a-ZrO2 with a crystalline technetium overlayer by ML-r²SCAN (remark: a learned potential made the glass; this method failed a lab check) => Φ_m,eff 4.2 eV
crystalline WZrC2 on amorphous ZrO2 with 7 O/nm² between them by ML-r²SCAN (remark: a learned potential made the glass; this method failed a lab check) => Φ_m,eff 3.9 eV
a-SiO2 with a VZn overlayer by ML-r²SCAN (remark: a learned potential made the glass; this method failed a lab check) => Φ_m,eff 4.0 eV
largely disordered RuIr on amorphous Al2O3 with 4.5 O/nm² between them by ML-r²SCAN (remark: a learned potential made the glass; this method failed a lab check) => Φ_m,eff 5.7 eV
a-Al2O3 with a MoY overlayer by ML-r²SCAN (remark: a learned potential made the glass; this method failed a lab check) => Φ_m,eff 3.4 eV
a-HfO2 with a crystalline hafnium nitride overlayer by ML-r²SCAN (remark: a learned potential made the glass; this method failed a lab check) => Φ_m,eff 3.5 eV
a-Al2O3 with an Ag3Tc overlayer, with 4.5 O/nm² at the interface by ML-r²SCAN (remark: a learned potential made the glass; this method failed a lab check) => Φ_m,eff 5.4 eV
Ca3Ir on amorphous ZrO2 by ML-r²SCAN (remark: a learned potential made the glass; this method failed a lab check) => Φ_m,eff 3.6 eV
MoTi on amorphous Al2O3 with 2 O/nm² between them by ML-r²SCAN (remark: a learned potential made the glass; this method failed a lab check) => Φ_m,eff 3.9 eV
a-ZrO2 with an IrTl overlayer by ML-r²SCAN (remark: a learned potential made the glass; this method failed a lab check) => Φ_m,eff 4.1 eV
a-HfO2 with a Ru3Zr overlayer, with 2 O/nm² at the interface by ML-r²SCAN (remark: a learned potential made the glass; this method failed a lab check) => Φ_m,eff 4.2 eV
crystalline Ru3Ti on amorphous HfO2 with 2 O/nm² between them by ML-r²SCAN (remark: a learned potential made the glass; this method failed a lab check) => Φ_m,eff 4.3 eV